Machine-learning estimates, not calculations

formula & symmetry & case & method & remark & result \\
\hline
α-Al2O3 & R-3c & V_Al-Cu_i pair & surrogate HSE06 & shallow levels aren't counted & 0/-1 charge-state transition energy above the VBM 1.96 eV \\
4H-SiC & - & N on C's site next to interstitial K & ML-HSE06 & shallow levels aren't counted & E(+2/0) − E_VBM 2.68 eV \\